# Output of a DFT surrogate for possibly hypothetical materials (not calculations)

ML-r2SCAN+rVV10 run on monolayer α-In2Se3 (tetrahedral In down) on Ru(10-10) finished: unrelaxed work of separation W_sep = 4.29 J/m2
ML-r2SCAN+rVV10 run on ML Bi2Te3 on a Rh(100) electrode finished: unrelaxed work of separation W_sep = 3.07 J/m2
ML-r2SCAN+rVV10 run on ML α-In2Se3 (tetrahedral In down) on a Sn(100) electrode finished: unrelaxed work of separation W_sep = 0.30 J/m2
ML-r2SCAN+rVV10 run on ML PtSe2 on an AuAl2(111) electrode finished: unrelaxed work of separation W_sep = 0.91 J/m2
ML-r2SCAN+rVV10 run on monolayer ZrS3 on Sn(100) finished: unrelaxed work of separation W_sep = 0.36 J/m2
ML-r2SCAN+rVV10 run on ML α-In2Se3 (tetrahedral In down) on a PdBi2 electrode finished: unrelaxed work of separation W_sep = 0.32 J/m2
ML-r2SCAN+rVV10 run on ML ZrSe2 on a VSe2 electrode finished: unrelaxed work of separation W_sep = 0.27 J/m2
ML-r2SCAN+rVV10 run on monolayer BiOI on Cr(100) finished: unrelaxed work of separation W_sep = 1.43 J/m2
ML-r2SCAN+rVV10 run on ML Sb2Te3 on a Pd(111) electrode finished: unrelaxed work of separation W_sep = 1.89 J/m2
ML-r2SCAN+rVV10 run on ML InSe on a Hf(0001) electrode finished: unrelaxed work of separation W_sep = 4.65 J/m2
ML-r2SCAN+rVV10 run on ML PbI2 on a Co(10-10) electrode finished: unrelaxed work of separation W_sep = 0.58 J/m2
ML-r2SCAN+rVV10 run on ML GaTe on a Pd(110) electrode finished: unrelaxed work of separation W_sep = 1.57 J/m2
ML-r2SCAN+rVV10 run on ML WSSe (S side down) on a PtTe electrode finished: unrelaxed work of separation W_sep = 0.33 J/m2
ML-r2SCAN+rVV10 run on ML BiOI on an Ir(111) electrode finished: unrelaxed work of separation W_sep = 0.59 J/m2
ML-r2SCAN+rVV10 run on ML BiOBr on an In(001) electrode finished: unrelaxed work of separation W_sep = 0.29 J/m2
ML-r2SCAN+rVV10 run on monolayer BiOCl on In(101) finished: unrelaxed work of separation W_sep = 0.29 J/m2